# Properties predicted by machine learning for known or invented materials (not calculations)

Ni2HfZn8 in C2/m, no. 12 by ML-DFT (r2SCAN) → rms band velocity at the Fermi level 5.5 ×10⁵ m/s
TiCu3Zn in Pnma, no. 62 by ML-DFT (r2SCAN) → rms band velocity at the Fermi level 3.7 ×10⁵ m/s
La2Ni4IrAs3 in P-4m2, no. 115 by ML-DFT (r2SCAN) → rms band velocity at the Fermi level 2.9 ×10⁵ m/s
HfPt2GaAl in I-4m2, no. 119 by ML-DFT (r2SCAN) → rms band velocity at the Fermi level 6.6 ×10⁵ m/s
Pd3AlH in P4/mbm, no. 127 by ML-DFT (r2SCAN) → rms band velocity at the Fermi level 6.8 ×10⁵ m/s
AgAu3As8 in R-3 by ML-DFT (r2SCAN) → rms band velocity at the Fermi level 6.2 ×10⁵ m/s
BaIrCu3 in P4/nmm by ML-DFT (r2SCAN) → rms band velocity at the Fermi level 5.0 ×10⁵ m/s
Gd4PdGa12 in Im-3m, no. 229 by ML-DFT (r2SCAN) → rms band velocity at the Fermi level 6.1 ×10⁵ m/s